Rough figures, taken from calculations and perturbed at random

## monoclinic InGaZnO4 (IGZO) (space group P2/m, monoclinic), (V_Ga–W_In) defect complex, modeled as an ordered alloy
approximate HSE06 results
remark: W_In–v_Ga(0) can rearrange into a lower defect; W_In–v_Ga can rearrange into a lower defect; W_In(+3) may not be converged; v_Ga can rearrange into a lower defect
binding energy E_b (W_In^+3 + V_Ga^-3 -> (W_In–V_Ga)^0, positive means attraction): 3.11 eV

## β-gallium oxide (space group C2/m, monoclinic), (Mg_Ga–C_O) defect complex
approximate HSE06 results
binding energy E_b (C_O^+1 + Mg_Ga^-1 -> (C_O–Mg_Ga)^0, positive means attraction): 0.26 eV

## monoclinic HfZrO4 (HZO) (space group Pc, monoclinic), (Y_Hf–C_O) defect complex, modeled as an ordered alloy
approximate HSE06 results
binding energy E_b (neutral pair from neutral constituents, positive means attraction): 2.81 eV

## wurtzite gallium nitride, (O_N–Cd_Ga) defect complex
approximate HSE06 results
binding energy E_b (E_F at midgap, positive means attraction): 1.19 eV